ML estimates for known or invented materials (not first-principles results):

AlBe$_3$Ni$_3$Rh$_3$Tm$_3$ [Cmcm] by ML-r2SCAN -> bulk modulus 137 GPa